These calculated values have been blurred a little, so none is exact.

The table lists the approximate HSE06 hybrid DFT binding energy (positive if they attract) (between neutral defects) for S on N's site next to Y on Al's site in wurtzite AlN (P63mc) as about -0.5 eV.
Next is the Ta_Hf-C_O associate in monoclinic HfO2 (P2_1/c, no. 14), where approximate HSE06 hybrid DFT puts the binding energy (positive if they attract) (between neutral defects) at 3.33 eV.
[approximate HSE06 hybrid DFT] The binding energy (positive if they attract) (between neutral defects) for the H_i-F_O associate in alpha-quartz SiO2 (remark: the host may rearrange around F_O(0)) is about 3.9 eV.
We consider the S_N-F_N associate in wurtzite GaN, for which the approximate HSE06 hybrid DFT binding energy (positive if they attract) (between neutral defects) is about 1.22 eV.
Applied to the Si_In-Be_Ga associate in CuAu-I ordered GaInAs2 (P-4m2, no. 115, an ordered alloy), approximate HSE06 hybrid DFT gives the binding energy (positive if they attract) (between neutral defects) as about 0.92 eV.
Evaluating the binding energy (positive if they attract) (between neutral defects) for the H_i-H_i associate in bixbyite Y2O3 with approximate HSE06 hybrid DFT gives about 4.53 eV.
System: the Ge_Ga-As_N associate in alpha-GaN; functional: approximate HSE06 hybrid DFT; binding energy (positive if they attract) (between neutral defects): -0.5 eV.
For the Sn_Ga-Li_Zn associate in monoclinic ZnGaInO4 (P2/m, no. 10, an ordered alloy), the binding energy (positive if they attract) (between neutral defects) at the approximate HSE06 hybrid DFT level of theory is about 2.56 eV.
For the Vac_Mo-O_S associate in molybdenite (MoS2) (P6_3/mmc, no. 194), the approximate HSE06 hybrid DFT binding energy (positive if they attract) (between neutral defects) is about 0.85 eV.
Checked the approximate HSE06 hybrid DFT binding energy (positive if they attract) (between neutral defects) for the Ge_Ga-F_O associate in monoclinic Ga2O3 and got about 0.50 eV.
In the approximate HSE06 hybrid DFT description of N on O's site next to Ta on Zr's site in monoclinic ZrO2 (P21/c), the binding energy (positive if they attract) (between neutral defects) is about 3.7 eV.
Approximate HSE06 hybrid DFT | the Se_Si-As_Si associate in Si-I | binding energy (positive if they attract) (between neutral defects) | 0.8 eV
For a system consisting of the Sc_Hf-F_O associate in monoclinic HfO2, the approximate HSE06 hybrid DFT binding energy (positive if they attract) (between neutral defects) is about 5.7 eV.
We consider the Ti_Hf-Si_Hf associate in polar orthorhombic HfO2 (Pca2_1, no. 29), for which the approximate HSE06 hybrid DFT binding energy (positive if they attract) (between neutral defects) is about 0.30 eV.
With the approximate HSE06 hybrid DFT functional, the binding energy (positive if they attract) (between neutral defects) for the H_i-Si_Zn associate in B4 ZnO works out to about -0.5 eV.
The binding energy (positive if they attract) (between neutral defects) obtained with approximate HSE06 hybrid DFT for the C_O-C_O associate in monoclinic ZrO2 (P2_1/c, no. 14) (remark: a level of C_O–C_O may be missing) is about 4.5 eV.
At the approximate HSE06 hybrid DFT level, the binding energy (positive if they attract) (between neutral defects) for La on Al's site next to La on Al's site in α-Al2O3 (R-3c) is about 0.41 eV.
